amorphous silicon-nitrogen-oxygen-hydrogen (44 at.% Si, 33 at.% N, 16 at.% O and 7 at.% H, ρ = 2.185 g/cm³) was studied in ML-r2SCAN+rVV10 (remark: a learned potential made the glass), where its elastic modulus equals 113 GPa.